Machine-learning estimates, not calculations

Formula & Case & Method & Remark & Trap level E$_{t}$ − E$_{v}$ (3+/5+) [eV] \\
\hline
m-HfO$_{2}$ & $\mathrm{Al_{Hf}}$–$\mathrm{Se_{O}}$ & ML-estimated HSE06 hybrid DFT & shallow levels aren't counted & 0.95 \\